Task: estimate the ML-r²SCAN result for RhNO$_{4}$ [C222$_{1}$, no. 20].
Answer: static dielectric constant 7.8

Task: estimate the ML-r²SCAN result for Zn$_{2}$Be$_{3}$Ca$_{10}$O$_{15}$ [R3m, no. 160].
Answer: static dielectric constant 13.6